Surrogate-model predictions

estimated r²SCAN+rVV10 predicts that Pnma BaBr2(001) on a R-3m CaGa2As2(10-14) substrate has a work of separation of 0.53 J m-2.
estimated r²SCAN+rVV10 predicts that R3m ZrCl2(0001) on a P-6m2 GaSe(0001) substrate has a work of separation of 0.24 J m-2.